{"formula": "Nb2Co2GaSb", "sg": "I-42d", "xc": "ML-DFT (r2SCAN)", "largest shear thickness coupling k2 [%]": 4}
{"formula": "Ba3Pt7Sn2", "sg": "R-3m", "xc": "ML-DFT (r2SCAN)", "plasmonic quality −ε1/ε2 at 633 nm": 0.3}
{"formula": "C28H28CuI2O8", "sg": "P-1", "xc": "ML-r2SCAN+rVV10", "distance to the next valence band of its spin [eV]": 0.37}
{"formula": "intermetallic Zr2Ir3Pt", "sg": "P63/mmc", "xc": "ML-DFT (r2SCAN)", "cohesive energy with spin-orbit coupling [eV/atom]": 6.7}
{"formula": "Ag2SiSe2S", "sg": "Cmc21", "xc": "ML-r2SCAN+rVV10 shifted to the HSE06 gap", "refractive index at long wavelengths": 2.6}
{"formula": "Pnma Ni2Si(100)/R-3m Ba3As2O8(0001) contact", "xc": "ML-r2SCAN+rVV10 with HSE06 band edges", "remark": "this method failed a lab check", "hole barrier [eV]": 4.5}
{"formula": "Ac4N2S3", "sg": "C2/m", "xc": "ML-r2SCAN + spin-orbit coupling", "valence spin splitting [meV]": 0.0}
{"formula": "Nb2Se3 (niobium selenide)", "sg": "C2/c", "xc": "ML-r2SCANh", "density [g/cm³]": 6.8}
{"formula": "Ti6Nb2Re6S3O43", "sg": "Pm", "xc": "ML-r2SCAN+rVV10", "lead of parallel spins over the best other order [meV per magnetic atom]": -6}
{"formula": "CdGeC2F14", "sg": "Fm-3m", "xc": "ML-r2SCAN shifted to the HSE06 gap", "refractive index at 589 nm": 1.35}
{"formula": "RaAc2Mn2O7", "sg": "I4/mmm", "xc": "ML-r2SCAN+U", "elastic constant (C12) [GPa]": 102}
{"formula": "amorphous Ga44Al39In17 oxide", "xc": "ML-r2SCAN+rVV10", "remark": "a learned potential made the glass", "mean bond length [Å]": 1.91}
{"formula": "BMgPdSnO6", "sg": "Pc", "xc": "ML-r2SCAN+U", "mean sound speed [km/s]": 4.2}
{"formula": "TmLuSb2Se6", "sg": "I-4", "xc": "ML-r2SCAN+rVV10", "bulk over shear modulus": 2.1}
{"formula": "NbAg4MoS2O3F6", "sg": "P1", "xc": "ML-DFT (r2SCAN)", "lead of parallel spins over the best other order [meV per magnetic atom]": -2}
{"formula": "ZnGaSb8Pd4Pt3", "sg": "Pm", "xc": "ML-DFT (r2SCAN)", "net magnetic moment [μB/atom]": 0.00}